Estimates, from a fitted model

compound | ML-estimated enthalpy of formation [eV/atom]
Sc0.96Al0.04Br3 (scandium aluminum bromide) = -2.0
K2AlH5 = -0.30
PrCo2Ag2 = -0.04
Co3Ge (cobalt germanide) = -0.13
Nb4As5 (niobium arsenide) = -0.68
Na4Ti2AlTlO8 = -2.6
silane (SiH4) [C2/c] = 0.04
tellurium dichloride (TeCl2) = -0.51
K2NaGdCl6 (potassium sodium gadolinium chloride) = -2.4
Ca2Co3Ge2 = -0.42
arsenic monoxide (AsO) = -1.0
intermetallic V3Mo5 = -0.11
Al0.2Si0.8 = 0.03
Y2CoC4 (yttrium cobalt carbide) [Ibam] = -0.38
ScNi2Ge (scandium nickel germanide) = -0.67
Sr3CuCl8 (strontium copper chloride) = -2.3
NdO3 (neodymium oxide) = -2.4
Tb2Pb2O7 (terbium lead oxide) = -2.3
Mn4.8Cr1.2N5.4 [I4/mmm] = -0.51
K3Sb2 = -0.53
Mn7Fe3 = -0.05
Mg0.77Zn0.23O (magnesium zinc oxide) = -2.8
hafnium tribromide (HfBr3) = -1.6
HfSiNi2 = -0.75